Output of a DFT surrogate for possibly hypothetical materials.

When KBi3O4Cl2 [Amm2, no. 38] is calculated with ML-r2SCAN + SOC, the valence spin splitting is 20.36 meV.
We ran ML-r2SCAN + SOC on YPTeS3 [P-1] and found that its conduction spin splitting coefficient α is 0.0000 eV Å.